Estimates from a network trained on simulations for known or invented materials (not simulated directly).

Calculations on AcMoO4 (space group P4/nbm, No. 125) with ML-r²SCAN+U yield a Curie Weiss temperature of -14 K.
With ML-DFT-r2SCAN, we obtain for Zr6NiGa2 (space group P-62m, No. 189) an interband ε2 (0.5 eV) of 58.
Calculations on NaIrZnAl (space group R3m, No. 160) with ML-DFT-r2SCAN yield a hydrostatic bulk modulus of 50 GPa.
Calculations on Cr2IrBa2Si2 (space group Cmmm) with ML-DFT-r2SCAN yield a log moment slope with log volume of 0.48.